These calculated values have been blurred a little, so none is exact

approximate HSE06 run on wurtzite GaN (P63mc), nearest-neighbour configuration of substitutional Mg on the Ga site and C at a site normally held by N (remark: the host may rearrange around C_N(+3)) finished: reaction energy gain for C_N(+3) + Mg_Ga(-1) → C_N–Mg_Ga(+2) = 1.9 eV